SrSeO3 (strontium selenite) [Pbca] by ML-r²SCAN -> atomic volume 15 Å^3/atom
Ca3AgAu3 [Imm2] by ML-r²SCAN -> maximum plasma energy ħω_p 4.8 eV